Neural-network predictions for real and hypothetical materials (not first-principles results).

Calculations on RbCo5S8 (10-1) [#12] with ML-r2SCAN meta-GGA yield an ionization potential of 4.67 eV.